According to ML-r2SCAN, BeS4Sn3Zr4 (space group C2/m) has a C12 of 55 GPa.
At the ML-r2SCAN level, Al5O12Rh5V18 (space group Imm2) shows a C12 of 105 GPa.
At the ML-r2SCAN level, Mg3PdY (space group P21/m) shows a C12 of 41 GPa.
According to ML-r2SCAN, Ca8CoAs5Se3 (space group Pbcn) has a C12 of 30 GPa.
At the ML-r2SCAN level, HoMn9Cd3Co6 (space group P2/m) shows a C12 of 64 GPa.
According to ML-r2SCAN, HfNi4V (space group F-43m) has a C12 of 145 GPa.
According to ML-r2SCAN, MgO3V (space group Pnma) has a C12 of 128 GPa.
According to ML-r²SCAN+rVV10, C6H13BeNO9 (space group P21) has a C12 of 18 GPa.
At the ML-r2SCAN level, PdZn2 (space group Cmcm) shows a C12 of 118 GPa.
At the ML-r2SCAN level, Al3Ca2Cu12Ga9Y4 (space group I4/mmm) shows a C12 of 51 GPa.
At the ML-r2SCAN level, Ge2Ni2Sn (space group P4/mbm) shows a C12 of 105 GPa.
At the ML-r2SCAN level, Al4ScY5 (space group P4/mmm) shows a C12 of 51 GPa.